Machine-learning estimates, not calculations

TaN(10-10) (P-62m) with a hexagonal La(0001) overlayer | estimated r2SCAN+rVV10 | interface separation energy: 3.41 J/m²
LiRhO<sub>2</sub>(0001) with a SrGeTeO<sub>6</sub>(11-20) overlayer | estimated r2SCAN+rVV10 | interface separation energy: 1.39 J/m²
R-3c LaCuO3(11-20) on I4/m Ga2Te5(101) | estimated r2SCAN+rVV10 (remark: this method failed a lab check: work of separation) | interface separation energy: 1.12 J/m²
Li<sub>3</sub>Sb(100) with a HfC(100) overlayer | estimated r2SCAN+rVV10 (remark: this method failed a lab check: work of separation) | interface separation energy: 1.13 J/m²
BaI<sub>2</sub>(001) with an Au(111) overlayer | estimated r2SCAN+rVV10 (remark: this method failed a lab check: work of separation) | interface separation energy: 0.54 J/m²
Fd-3m ZrMo2(111) on P6/mmm CoSn(20-21) | estimated r2SCAN+rVV10 | interface separation energy: 4.03 J/m²
La(001) on LiTaO3(11−20) (lithium niobate structure) | estimated r2SCAN+rVV10 (remark: this method failed a lab check: a work of adhesion's change between two substrates) | work of interfacial separation per unit area: 1.72 J/m²
UO<sub>3</sub>(110) with a KMnF<sub>3</sub>(111) overlayer | estimated r2SCAN+rVV10 | interface separation energy: 1.27 J/m²
hexagonal GaN(0001)A with a RbLaO<sub>2</sub>(0001) overlayer | estimated r2SCAN+rVV10 | interface separation energy: 0.65 J/m²
NdRhO<sub>3</sub>(100) with a LaGaO<sub>3</sub>(001) overlayer | estimated r2SCAN+rVV10 | interface separation energy: 3.06 J/m²
Ti<sub>3</sub>AlN(110) with a RuAl(100) overlayer | estimated r2SCAN+rVV10 | interface separation energy: 6.89 J/m²
rhombohedral Al<sub>2</sub>O<sub>3</sub>(0001) with a Pb<sub>2</sub>ZrTiO<sub>6</sub>(110) [perovskite (100)] overlayer | estimated r2SCAN+rVV10 | interface separation energy: 2.04 J/m²